Estimates from a network trained on simulations for materials that may not exist (not simulated directly):

Compound; Symmetry; Case; Functional; Remark; Result
a-Ta0.52Y0.4Hf0.08O2.06; -; -; ML-r2SCAN+rVV10; a learned potential made the glass; ΔEf -3.43 eV per atom
Rb3AsO3S; P21/m; neutral rubidium monovacancy (V(Rb)), Rb-rich; ML-DFT (r2SCAN); -; formation energy E_f 4.24 eV
Y3Ta2Nb24In3; P21; -; ML-DFT (r2SCAN); -; Drude plasma energy ħΩ_p 2.57 eV
Ir3Bi/amorphous SiO2 stack; -; -; ML-DFT (r2SCAN); "a learned potential made the glass; this method failed a lab check"; gate electrode EWF 4.10 eV